Within ML-r²SCAN+rVV10, a film of Rb2S(110) on AlN(11-20) (remark: this method failed a lab check) is found to have a work of separation W_sep of 0.69 J m-2.
Within ML-r²SCAN+rVV10 with HSE06 band edges, Fm-3m K2Pt(110) on Pnma YFeO3(110) is found to have a ΔEv (K2Pt relative to YFeO3) of 1.45 eV.
monoclinic Ba2IrO6Ta [No. 12] was studied in ML-r2SCAN, where its ε∞ equals 5.89.
monoclinic Bi6O16Se2Zn [No. 5] was studied in ML-r2SCAN, where its hole effective mass equals 5.3 m₀.
Within ML-r²SCAN with HSE06 band edges, an O interstitial (O_i) in tetragonal CuNbO4 [No. 109] (remark: further charges may be stable) is found to have an E(+1/0) - E_VBM of 1.05 eV.
YSnSbO6 [P312] (at 300 K) was studied in ML-r2SCAN, where its kL (no isotope scattering) equals 13.7 W/(m K).
amorphous Te14Se70As16 was studied in ML-r²SCAN+rVV10 (remark: a learned potential made the glass), where its modulus of elasticity in tension equals 14.1 GPa.
Li2HgSCl2 [Cmc21] was studied in ML-r²SCAN+rVV10, where its electron effective mass equals 0.59 m₀.
Within ML-r2SCAN, tetragonal Co14Mn2MoPa8Zn7 [No. 123] is found to have a shear modulus of 54 GPa.
the ZnTe/Ga0.25Al0.75Sb interface, coherently strained to (001)-oriented In0.875Ga0.125As was studied in ML-HSE06+SOC (remark: this method failed a lab check), where its ΔEc (Al0.75Ga0.25Sb relative to ZnTe) equals -0.20 eV.
Within ML-r²SCAN+rVV10, the (031) surface of Ba2Eu3Ge2Bi6 [Fdd2] is found to have a surface formation energy of 0.61 J m-2.
triclinic F6FeFr [No. 1] was studied in ML-r²SCAN+U+rVV10 (remark: without LO-TO splitting), where its highest-frequency Γ mode without LO–TO splitting equals 705 cm^-1.
A vacancy on the O sublattice (V_O) in monoclinic Ba2Mg3O9Ra4 [No. 14] was studied in ML-HSE06 (remark: further charges may be stable), where its E(+1/0) - E_VBM equals 3.43 eV.
a film of TaMoN(001) on NdAlO3(01-12) was studied in ML-r²SCAN+rVV10 (remark: this method failed a lab check), where its work of separation W_sep equals 1.52 J m-2.
Within ML-r²SCAN+rVV10, amorphous Al43Hf31W26 oxide (remark: a learned potential made the glass) is found to have a modulus of elasticity in tension of 96 GPa.
monoclinic Ga2H2O9STe [No. 11] was studied in ML-r²SCAN+rVV10, where its electron effective mass equals 2.72 m₀.